# Surrogate-model predictions for real and hypothetical materials

ML-DD-RSH-CAM run on MgCa4Ge2N6 in Fddd, No. 70, N vacancy (remark: further charges may be stable) finished: transition level above valence band (+1/0) = 2.86 eV
ML-HSE06 hybrid DFT run on C10H20N2O8 in Pc, Ru on H's site (remark: further charges may be stable) finished: transition level above valence band (+1/0) = 2.49 eV
ML-DD-RSH-CAM run on YBiSc2S6 in R3, Ti on Y's site (remark: further charges may be stable) finished: transition level above valence band (+1/0) = 1.29 eV
ML-HSE06 hybrid DFT run on BaGeMoO6 in P312, No. 149, N atom occupying an O lattice site (remark: further charges may be stable) finished: transition level above valence band (+1/0) = 1.62 eV
ML-HSE06 hybrid DFT run on orthorhombic VBiO4, N atom occupying an O lattice site (remark: further charges may be stable) finished: transition level above valence band (+1/0) = 1.12 eV
ML-r²SCAN with HSE06 band edges run on PtF4 in Fdd2, interstitial H (remark: further charges may be stable) finished: transition level above valence band (+1/0) = 1.66 eV
ML-r²SCAN with HSE06 band edges run on GaIn2F5 in P4/mmm, No. 123, F vacancy (remark: further charges may be stable) finished: transition level above valence band (+1/0) = 2.19 eV
ML-DD-RSH-CAM run on In2Sr2O5 in C2/m, No. 12, Ni atom occupying an In lattice site (remark: further charges may be stable) finished: transition level above valence band (+1/0) = 0.66 eV
ML-HSE06 hybrid DFT run on Ca4As2O in I4/mmm, No. 139, interstitial Ca (remark: further charges may be stable) finished: transition level above valence band (+1/0) = 1.99 eV
ML-HSE06 hybrid DFT run on Cd4MgTe5 in R3m, No. 160, Al atom occupying a Mg lattice site (remark: further charges may be stable) finished: transition level above valence band (+1/0) = 1.79 eV
ML-HSE06 hybrid DFT run on InGa3As4 in P-43m, Ge on In's site (remark: further charges may be stable) finished: transition level above valence band (+1/0) = 1.00 eV
ML-HSE06 hybrid DFT run on Ra2La3CoN5 in P21, interstitial Ra (remark: further charges may be stable) finished: transition level above valence band (+1/0) = 1.49 eV